# Learned estimates of DFT results for known or invented materials

[ML-r2SCAN] Ba2NiPt2 (P-3m1): incompressibility = 35.8 GPa
[ML-r2SCAN] YRhPtSi2 (P4/nmm, No. 129): incompressibility = 171 GPa
[ML-PBEsol] Cu4Al4PTe6Br (F-43m, No. 216): incompressibility = 58 GPa
[ML-r2SCAN] La2V2Cu3Ge4 (I4/m, No. 87): incompressibility = 99 GPa
[ML-r2SCAN] Rh2WO7 (P2_1, No. 4): incompressibility = 186 GPa
[ML-r2SCAN] ZrRh3Al2 (P4/mmm, No. 123): incompressibility = 199 GPa
[ML-r2SCAN+U] Au3(AsF6)2F6 (I-43m, No. 217): incompressibility = 20.8 GPa
[ML-r2SCAN+rVV10] KAg3TeSe (P-1): incompressibility = 32.1 GPa
[ML-r2SCAN] Zr2Al3Si2 (C2/m, No. 12): incompressibility = 120 GPa
[ML-r2SCAN] Mn2GaAs2O8 (P4122): incompressibility = 126 GPa
[ML-r2SCAN] Pr3Sb4Ge4 (Immm): incompressibility = 64 GPa
[ML-r2SCAN] Ag5Co6O12 (R32): incompressibility = 182 GPa
[ML-r2SCAN] Pd11VSn2Ga4 (C2/m): incompressibility = 154 GPa
[ML-r2SCAN] SrGaIrO6 (P-31c): incompressibility = 101 GPa
[ML-r2SCAN] Mg2RuH4 (Cmcm, No. 63): incompressibility = 73 GPa
[ML-r2SCAN] HfMoSi (Pnma, No. 62): incompressibility = 197 GPa
[ML-r2SCAN] Ca4Mg2Si3Sn3Au6 (P1): incompressibility = 73 GPa
[ML-r2SCAN] Mn6Co7O18 (Fd-3m, No. 227): incompressibility = 190 GPa
[ML-r2SCAN] SrY3Cr2Ru2O12 (P1, No. 1): incompressibility = 198 GPa
[ML-r2SCAN] NaPd2Si (Fm-3m, No. 225): incompressibility = 114 GPa
[ML-r2SCAN] Zn3Ge5Rh4F4 (P6/mmm, No. 191): incompressibility = 109 GPa
[ML-r2SCAN] Rb5Al2Sb (I4/mcm, No. 140): incompressibility = 10.8 GPa
[ML-r2SCAN+rVV10] ZnIn2S2F4 (P42/mnm): incompressibility = 89 GPa
[ML-PBEsol] ScZr2Ti6N11 (C2/m): incompressibility = 233 GPa